Surrogate-model predictions

formula & method & remark & ideal work of separation [J/m²] \\
\hline
Os(0001) on N-ended TaN(11−21) (ε-TaN structure) & ML-estimated r2SCAN+rVV10 & this method has passed no lab check, and failed one on pairs that react & 3.2 \\
titanium(III) oxide (112̄0) [R3̄c] covered by hafnium(101̄1) [P6₃/mmc] & ML-estimated r2SCAN+rVV10 & - & 3.01 \\
Pnma Cr3C2(001) on Pm-3m LaAlO3(100) & ML-estimated r2SCAN+rVV10 & this method failed a lab check: work of separation & 2.3 \\
dimolybdenum carbide (101) [Pbcn] covered by tungsten carbide (101̄0) [P6̄m2] & ML-estimated r2SCAN+rVV10 & - & 4.91 \\
Ta₃B₂(111) [P4/mbm] covered by SrSn(010) [Cmcm] & ML-estimated r2SCAN+rVV10 & - & 1.68 \\
Im-3m Na(110) on Pm-3m CsPbF3(110) & ML-estimated r2SCAN+rVV10 & this method failed a lab check: work of separation & 0.42 \\
ruthenium aluminide (110)/O-terminated PtCoO₂(011̄1) & ML-estimated r2SCAN+rVV10 & this method has passed no lab check, and failed one on pairs that react & 2.93 \\
NbRh₃(110) [Pm3̄m] covered by YPt₂(100) [Fd3̄m] & ML-estimated r2SCAN+rVV10 & - & 3.84 \\
silver pertechnetate (112) [I4₁/a] covered by Sr₃GeO(010) [Pnma] & ML-estimated r2SCAN+rVV10 & - & 1.96 \\
indium antimonide (100) [F4̄3m] covered by BeO₂H₂(001) [P2₁2₁2₁] & ML-estimated r2SCAN+rVV10 & - & 0.46 \\
titanium trialuminide (101) [I4/mmm] covered by strontium(0001) [P6₃/mmc] & ML-estimated r2SCAN+rVV10 & - & 1.85 \\
Bi₁₂GeO₂₀(110) [I23] covered by CuAu₃(100) [Pm3̄m] & ML-estimated r2SCAN+rVV10 & this method failed a lab check: work of separation & 0.97 \\
carbon(0001) [P6₃/mmc] covered by NdZn(100) [Pm3̄m] & ML-estimated r2SCAN+rVV10 & - & 0.8 \\
dimolybdenum boride (001) [I4/mcm] covered by Co₂FeGa(100) [Fm3̄m] & ML-estimated r2SCAN+rVV10 & - & 5.34 \\
DyNiSb(110) [F4̄3m] covered by scandium oxysulfide (0001) [P6₃/mmc] & ML-estimated r2SCAN+rVV10 & - & 1.02 \\
cesium dichloroiodide (123̄2) [R3̄m] covered by RbO(001) [Immm] & ML-estimated r2SCAN+rVV10 & - & 0.32 \\